Fr2Pt3Te4 [P222_1] was studied in ML-DFT-r2SCAN, where its effective mass of holes equals 1.3 m_e.

Within ML-DFT-r2SCAN, crystalline Nb3WC4/a-Al2O3, with 4.5 interfacial O atoms per nm² (remark: a learned potential made the glass; this method failed a lab check) is found to have an effective metal work function of 4.3 eV.

Sc3HfC2 (0001) [P-3m1] was studied in ML-DFT-r2SCAN, where its surface energy σ equals 1.2 J/m2.

Within ML-DFT-r2SCAN, Mg2Ni4GeSn [P-3m1] is found to have a plasma energy ħω_p of 5.6 eV.

A Sn-on-Zn antisite defect (Sn_Zn) in Co2ZnSnS4 [P-1] was studied in ML-r2SCAN with HSE06 band edges (remark: further charges may be stable), where its donor level (+1/0) above Ev equals 0.7 eV.

an AgMg(110)/WO3(010) stack was studied in ML-r2SCAN+rVV10 (remark: this method failed a lab check), where its separation work equals 1.5 J/m2.

a Bi0.5Y0.5ScO3/LaY0.75Sc0.25O3 heterostructure, coherently strained to (001)-oriented KTaO3 was studied in an ML model of a dielectric-dependent hybrid with spin–orbit coupling (remark: this method failed a lab check), where its VBM of the first layer relative to the second layer equals 0.9 eV.

H in an interstitial position (H_i) in K2LiAsO4 [P2_1] was studied in ML-r2SCAN with HSE06 band edges (remark: further charges may be stable), where its donor level (+1/0) above Ev equals 4.0 eV.

Within an ML model of a dielectric-dependent hybrid with spin–orbit coupling, a KTaO3/LaLuO3 heterostructure, coherently strained to (001)-oriented K0.5Na0.5NbO3 (remark: this method failed a lab check) is found to have a CBM of the second layer relative to the first layer of 3.3 eV.

Within ML-DFT-r2SCAN, Cd3Si on amorphous Al2O3 (remark: a learned potential made the glass; this method failed a lab check) is found to have an effective metal work function of 3.9 eV.

monolayer ZrNCl on PdBi2 was studied in ML-r2SCAN+rVV10 with HSE06 band edges (remark: this method failed a lab check), where its n-type Schottky barrier height equals 0.1 eV.

Within ML-DFT-r2SCAN, EuFe2N2 [I4/mmm] is found to have a G-modulus of 67 GPa.

Within an ML model of a learned potential, Si–Y–Ta–O glass (16.6 at.% Si, 10.2 at.% Y, 7.1 at.% Ta and 66.2 at.% O) is found to have a mass density of 4.4 g cm⁻³.

Within ML-DFT-r2SCAN, C14H15N5S2 [P-1] is found to have a high-frequency dielectric constant ε∞ (r2SCAN) of 3.2.

Within ML-r2SCAN+rVV10, Li3Se4 [P1] is found to have a ΔEf of -0.8 eV per atom.

Within an ML model of a dielectric-dependent hybrid with spin–orbit coupling, a β-AlGaO3/β-AlGa0.5In0.5O3 heterostructure, coherently strained to (010)-oriented β-AlGaO3 (remark: this method failed a lab check) is found to have a CBM of the second layer relative to the first layer of -1.2 eV.

Within ML-r2SCAN with HSE06's shift, Hf–Ge–Al–B–O glass (23 at.% Hf, 5.2 at.% Ge, 3.4 at.% Al, 2.7 at.% B and 65.6 at.% O) (remark: a learned potential made the glass; this method failed a lab check) is found to have a predicted Tauc bandgap Eg of 5.4 eV.

Within ML-r2SCAN on a learned potential's paths, O diffusion via vacancies in MgO [P1] (ion charge: -2, path: the easiest) is found to have a diffusion energy barrier of 1.7 eV.

Fe in an interstitial position (Fe_i) in In3AsP2 [Cc] was studied in ML-r2SCAN+rVV10 with HSE06 band edges (remark: further charges may be stable), where its donor level (+1/0) above Ev equals 0.9 eV.

an Al3Sc(111)/TiSi-terminated Ti5Si3(0001) stack was studied in ML-r2SCAN+rVV10 (remark: this method failed a lab check), where its separation work equals 2.6 J/m2.

Within ML-DFT-r2SCAN, CuCo [P4/mmm] is found to have a G-modulus of 73 GPa.

CuW2S6 [R32] was studied in ML-DFT-r2SCAN, where its predicted band-gap energy equals 0.0 eV.

Within ML-DFT-r2SCAN, InGeSbTe glass (atomic ratio In:Ge:Sb:Te = 23:26:43:8) (remark: a learned potential made the glass) is found to have a total dielectric constant (electronic + ionic) of 33.

Ag15Te16 (201) [C2/m] was studied in ML-DFT-r2SCAN, where its surface energy σ equals 0.2 J/m2.

Within ML-DFT-HSE06, TaVMo2 [P4/mmm] is found to have a predicted band-gap energy of 0.0 eV.

Mn2RhS4 [Imma] was studied in ML-r2SCAN, quasi-harmonic to first order, where its average linear CTE at 300 K (r2SCAN) equals 8 10⁻⁶/K.

Within ML-r2SCAN with HSE06 band edges, a substitutional Mg impurity at the Sc site (Mg_Sc) in Y3ScO6 [Cmc2_1] (remark: further charges may be stable) is found to have an acceptor level (0/-1) above Ev of 1.0 eV.

Within ML-DFT-r2SCAN, crystalline W3ZrC4/a-Al2O3, with 2 interfacial O atoms per nm² (remark: a learned potential made the glass; this method failed a lab check) is found to have an effective metal work function of 4.9 eV.

BaYAuTe3 (100) [Cmcm] (from the bulk band edges) was studied in ML-DFT-HSE06, where its VBM depth below vacuum equals 4.4 eV.

Within ML-DD-RSH-CAM, a K-site vacancy (V_K) in K4CoIr3S8 [R-3m] (remark: further charges may be stable) is found to have an acceptor level (0/-1) above Ev of 0.2 eV.

Within ML-r2SCANh, LuMgAlO4 [P2/m] is found to have an electronic dielectric constant of 3.3.

Fm-3m Al(100) on a F-43m ScPdSb(100) substrate was studied in ML-r2SCAN+rVV10 with HSE06 band edges (remark: this method failed a lab check), where its n-type Schottky barrier height equals 0.4 eV.